According to ML-r2SCAN with HSE06 band edges, MgPd on diamond(111) (remark: this method failed a lab check) has an n-type SBH of 4.16 eV.

At the ML-DFT-r2SCAN level, Au at infinite dilution in Al (aluminum) shows a solution energy referenced to the solute's elemental chemical potential of -0.47 eV.

According to an ML model of the study of adsorption in HSE06+D4 (starting from r2SCAN's structures), the (100) surface plane of CaNi<sub>2</sub>Sn<sub>2</sub> (space group C2/m, monoclinic) has a H* adsorption energy ΔE<sub>ads</sub> (hybrid DFT, HSE06+D4) of -0.38 eV.

At the ML-DFT-r2SCAN level, amorphous SiO<sub>2</sub>/HfO<sub>2</sub> with a mixed-oxide dipole layer (75% Mg, 25% Eu) (remark: a learned potential made the glass; this method failed a lab check; the HfO2 is largely crystalline) shows a ΔVt of -0.367 V.

At the ML-DFT-r2SCAN level, WNb<sub>4</sub>C<sub>5</sub> (space group Immm, orthorhombic) shows a free-carrier plasma frequency of 6.70 eV.

According to ML-DFT-r2SCAN, CsNdNb<sub>2</sub>O<sub>7</sub> (space group P4/mmm, tetragonal) has a hole mass of 2.90 mₑ.

According to ML-DFT-r2SCAN, CrMoC (space group R-3m, rhombohedral) has an estimated VBM–CBM gap of 0.00 eV.

According to ML-DFT-r2SCAN, Ag and Ca on each other's sites in CaAgSi2 (space group Cmcm) (charge: 0) has a ΔE for site exchange of a nearby atom pair of 1.80 eV.